Estimated by a model fitted to DFT

At the ML-r²SCAN+rVV10 level, tetragonal tantalum arsenide (103)/cubic triiron aluminide (111) shows a work of separation of 2.78 J/m^2.
According to ML-r²SCAN+rVV10, tetragonal tantalum arsenide (103)/monoclinic tantalum trisulfide (10-1) has a work of separation of 0.5 J/m^2.
At the ML-r²SCAN+rVV10 level, Pm-3m YPd3(111) on P2/c NiWO4(120) (remark: this method failed a lab check: work of separation) shows a work of separation of 1.63 J/m^2.
At the ML-r²SCAN+rVV10 level, Fm-3m TbAs(100) on P63/mmc MoS2(0001) (remark: this method failed a lab check: work of separation) shows a work of separation of 0.5 J/m^2.
According to ML-r²SCAN+rVV10, hexagonal dysprosium(10-11)/tetragonal Mg2NF(101) (remark: this method failed a lab check: work of separation) has a work of separation of 1.54 J/m^2.
At the ML-r²SCAN+rVV10 level, hexagonal pentatitanium trisilicide (10-10)/hafnium oxide (110) (Pca21) (remark: this method failed a lab check: work of separation) shows a work of separation of 3.13 J/m^2.
At the ML-r²SCAN+rVV10 level, orthorhombic LaRh(010)/cubic YPt3(100) shows a work of separation of 3.76 J/m^2.
According to ML-r²SCAN+rVV10, the barium(110)–barium tungstate (001) (scheelite structure) interface (remark: this method failed a lab check: a work of adhesion's change between two substrates) has a work of separation of 0.64 J/m^2.
At the ML-r²SCAN+rVV10 level, cubic holmium monosulfide (100)/rhombohedral MgB9N(0001) (remark: this method failed a lab check: work of separation) shows a work of separation of 1.52 J/m^2.
According to ML-r²SCAN+rVV10, Sb(0001) on HfGeO4(112) (scheelite structure) (remark: this method failed a lab check: a work of adhesion's change between two substrates) has a work of separation of 0.42 J/m^2.
According to ML-r²SCAN+rVV10, cubic sodium chloride (110)/tetragonal barium titanate (110) has a work of separation of 0.94 J/m^2.
At the ML-r²SCAN+rVV10 level, tetragonal titanium diantimonide (110)/cubic diiridium phosphide (110) shows a work of separation of 2.72 J/m^2.